Surrogate-model predictions

{"formula": "P-3m1 Ti2O(0001) on Fm-3m Al(110)", "xc": "ML-r2SCAN+rVV10", "work of separation (WoS) [J/m²]": 3.67}